Surrogate-model predictions

## C2/c LuNbO4(110) on P63mc BeO(11-20)
ML-r²SCAN+rVV10 results
work of separation (WoS): 1.07 J/m^2

## cubic LiTl (110)/cubic Co2MnSi (111) interface
ML-r²SCAN+rVV10 results
work of separation (WoS): 2.48 J/m^2

## orthorhombic Cr3C2 (001)/trigonal Ta2C (0001) interface
ML-r²SCAN+rVV10 results
work of separation (WoS): 5.44 J/m^2

## cubic Ta (110)/cubic YNi2 (100) interface
ML-r²SCAN+rVV10 results
work of separation (WoS): 3.8 J/m^2

## hexagonal SrAg5 (10-10)/tetragonal GeO2 (100) interface
ML-r²SCAN+rVV10 results
remark: this method failed a lab check: work of separation
work of separation (WoS): 1.37 J/m^2

## Pbcn W2C(101) on Pm-3n V3Sb(111)
ML-r²SCAN+rVV10 results
work of separation (WoS): 5.36 J/m^2

## cubic TbAs (100)/tetragonal Sn (101) interface
ML-r²SCAN+rVV10 results
work of separation (WoS): 0.82 J/m^2

## cubic Al (110)/hexagonal Tc (0001) interface
ML-r²SCAN+rVV10 results
work of separation (WoS): 3.51 J/m^2

## cubic Ba3SnO (110)/cubic Ag (110) interface
ML-r²SCAN+rVV10 results
work of separation (WoS): 1.26 J/m^2

## cubic PdAs2 (100)/cubic YPt3 (110) interface
ML-r²SCAN+rVV10 results
work of separation (WoS): 2.93 J/m^2

## P21/c Pd7Se2(100) on Pm-3m MgPd(100)
ML-r²SCAN+rVV10 results
work of separation (WoS): 2.71 J/m^2

## cubic MgPd (100)/cubic BeS (100) interface
ML-r²SCAN+rVV10 results
remark: this method failed a lab check: work of separation
work of separation (WoS): 1.49 J/m^2